ML estimates for materials that may not exist (not first-principles results)

Ti₁₂CuIn₃ (space group P4/mmm, tetragonal) | ML-DFT-r2SCAN | rms Fermi velocity: 1.88 ×10⁵ m/s